An As vacancy (VAs) in cubic Ac₃Au₃As₄ (space group I4̄3d) was studied in ML-r²SCAN with HSE06 band edges (remark: further charges may be stable), where its trap level Et − Ev (0/+1) equals 0.8 eV.